Estimated by a model fitted to DFT

We ran ML-estimated r2SCAN meta-GGA on migration of the W_In–V_In pair in indium oxide (In2O3) (space group Ia-3) (bixbyite, charge state 0) and found that its migration barrier is 3.3 eV. When La on Zr's site next to interstitial Cr in monoclinic ZrO2 (space group P21/c) is calculated with ML-estimated HSE06 hybrid DFT, the pair binding energy (energy cost of separating the pair) for La_Zr⁰ + Cr_i³⁺ → (La_Zr-Cr_i)³⁺ is 0.49 eV. We ran ML-r2SCAN meta-GGA on migration of the P_O–V_O pair in aluminum oxide (Al2O3) (space group C2/m) (θ-phase, charge state +3) and found that its migration barrier is 2.45 eV. When the (La_Hf–Mn_Hf) defect complex in ordered Hf0.5Zr0.5O2 (space group Pc) (ordered mixed crystal) is calculated with surrogate HSE06 hybrid DFT, the pair binding energy (energy cost of separating the pair) for Fermi energy at mid-gap is 0.1 eV. We ran estimated r2SCAN meta-GGA on Y migration by the interstitial mechanism in ZnS (space group F-43m) (zinc-blende, charge +1) and found that its migration barrier is 1.12 eV. We ran estimated HSE06 hybrid DFT on the (Na_Mo–C_i) defect complex in 2H-MoS2 and found that its pair binding energy (energy cost of separating the pair) for Na_Mo⁻ + C_i²⁺ → (Na_Mo-C_i)⁺ is 2.37 eV. When O on Ge's site next to interstitial Li in diamond-cubic Ge (space group Fd-3m) is calculated with ML-HSE06 hybrid DFT, the pair binding energy (energy cost of separating the pair) for O_Ge²⁻ + Li_i⁺ → (O_Ge-Li_i)⁻ is 1.34 eV. We ran estimated HSE06 hybrid DFT on the (Cu_i–Ni_i) defect complex in C (space group Fd-3m) and found that its pair binding energy (energy cost of separating the pair) for Cu_i⁻ + Ni_i⁰ → (Cu_i-Ni_i)⁻ is 1.79 eV.